Machine-learning estimates, not calculations

Crystal  Method  Remark  Work of separation W_sep [J m-2]
P21/m MoTe2(001) on Pnma NiGe(101)  ML-estimated r²SCAN+rVV10  -  1.1
film of BaTiF6(10-10) [R-3m] on C(100) [Fd-3m]  ML-estimated r²SCAN+rVV10  -  0.4
film of Sb2S3(101) [Pnma] on NaCl(100) [Fm-3m]  ML-estimated r²SCAN+rVV10  -  0.2
film of Ni3P(110) [I-4] on CsPbCl3(100) [Pm-3m]  ML-estimated r²SCAN+rVV10  this method failed a lab check: work of separation  0.8
film of Ru2Si(001) [Pnma] on TaN(100) [Fm-3m]  ML-estimated r²SCAN+rVV10  -  3.4
film of NiSi(111) [Pnma] on Ag(100) [Fm-3m]  ML-estimated r²SCAN+rVV10  -  2.4
film of C(0001) [P63/mmc] on Al(100) [Fm-3m]  ML-estimated r²SCAN+rVV10  -  0.2
Cd(0001)–CdF2(111) (fluorite structure) interface  ML-estimated r²SCAN+rVV10  this method failed a lab check: a work of adhesion's change between two substrates  0.6
film of Ag2F(10-10) [P-3m1] on PtSi(100) [Pnma]  ML-estimated r²SCAN+rVV10  -  2.8
film of La2TiO5(001) [Pnma] on CeO2(110) [Fm-3m]  ML-estimated r²SCAN+rVV10  -  2.2
film of Xe(100) [Fm-3m] on BeO(11-20) [P63mc]  ML-estimated r²SCAN+rVV10  -  0.2
film of MgPd(111) [Pm-3m] on Cu3Al(100) [Pmmn]  ML-estimated r²SCAN+rVV10  -  2.8